{"formula": "amorphous Al72P28 oxide", "xc": "ML-r2SCAN+rVV10", "remark": "a learned potential made the glass", "density [g/cm³]": 2.8}